Compound, Symmetry, Theory, Poisson's ratio ν
Ho2Co2Ga, Immm, ML-r²SCAN, 0.330